Estimated by a model fitted to DFT

Mo2N(100) covered by CuAu(101) was studied in ML-r2SCAN+rVV10 (remark: this method has passed no lab check, and failed one on pairs that react), where its work of separation equals 2.7 J/m². the hexagonal Ho(0001)/monoclinic Pd5B2(100) interface was studied in ML-r2SCAN+rVV10, where its work of separation equals 4 J/m². Within ML-r2SCAN+rVV10, the tetragonal TaTe4(100)/FeB-type ZrGe(001) interface is found to have a work of separation of 0.9 J/m². the orthorhombic Ru4Si3(001)/hexagonal Ho(10-10) interface was studied in ML-r2SCAN+rVV10, where its work of separation equals 3.9 J/m². the monoclinic Ni3Sn4(100)/cubic PbTe(100) interface was studied in ML-r2SCAN+rVV10 (remark: this method failed a lab check: work of separation), where its work of separation equals 1.3 J/m². Within ML-r2SCAN+rVV10, the orthorhombic PtGe(011)/bixbyite Dy2O3(110) interface (remark: this method failed a lab check: work of separation) is found to have a work of separation of 1.3 J/m². Within ML-r2SCAN+rVV10, Fm-3m ThP(100) on I41/amd YSi2(001) is found to have a work of separation of 1.6 J/m². Within ML-r2SCAN+rVV10, the 413 MAX phase AlTi4N3(0001)/orthorhombic HfTe5(010) interface is found to have a work of separation of 2.1 J/m². Within ML-r2SCAN+rVV10, the hexagonal WN(10-10)/layered hexagonal MgMoN2(0001) interface (remark: this method failed a lab check: work of separation) is found to have a work of separation of 2.3 J/m². the trigonal PtSe2(0001)/face-centered cubic Al(111) interface was studied in ML-r2SCAN+rVV10, where its work of separation equals 0.7 J/m². P-3m1 SnS2(0001) on I-42m Cu2CdSiTe4(001) was studied in ML-r2SCAN+rVV10, where its work of separation equals 0.3 J/m². Within ML-r2SCAN+rVV10, the rhombohedral Ti5Al2C3(0001)/hexagonal Ta3AlC2(0001) interface is found to have a work of separation of 5.3 J/m². Within ML-r2SCAN+rVV10, Pm-3m MgPd(110) on Pm-3n W(110) is found to have a work of separation of 3.4 J/m². Within ML-r2SCAN+rVV10, the cubic Nb3Pt(111)/tetragonal Ni3P(110) interface is found to have a work of separation of 3.9 J/m². Fm-3m Ir2P(111) on P63/mmc GaSe(0001) was studied in ML-r2SCAN+rVV10 (remark: this method failed a lab check: work of separation), where its work of separation equals 1.1 J/m². Within ML-r2SCAN+rVV10, P-31c Ti6O(0001) on I4/mcm SrS2(001) (remark: this method failed a lab check: work of separation) is found to have a work of separation of 3.6 J/m². Within ML-r2SCAN+rVV10, the hexagonal YSi2(10-11)/anticotunnite Cs2S(100) interface (remark: this method failed a lab check: work of separation) is found to have a work of separation of 0.4 J/m². Within ML-r2SCAN+rVV10, the rhombohedral KLaS2(10-14)/tetragonal MgF2(100) interface is found to have a work of separation of 0.4 J/m². the tetragonal Ni2B(101)/hexagonal NbN(10-12) interface was studied in ML-r2SCAN+rVV10, where its work of separation equals 4 J/m². the cubic ScPd3(111)/cubic TaIr3(111) interface was studied in ML-r2SCAN+rVV10, where its work of separation equals 4.9 J/m². Within ML-r2SCAN+rVV10, the B3 AlSb(110)/rhombohedral B6As(10-11) interface is found to have a work of separation of 2 J/m². Fm-3m CoO(100) on I41/amd HfSiO4(110) was studied in ML-r2SCAN+rVV10, where its work of separation equals 1.1 J/m². the tetragonal CuInS2(103)/tetragonal La2Pd2O5(100) interface was studied in ML-r2SCAN+rVV10, where its work of separation equals 1.3 J/m². the hexagonal YB2(10-11)/bct In(110) interface was studied in ML-r2SCAN+rVV10, where its work of separation equals 1.8 J/m².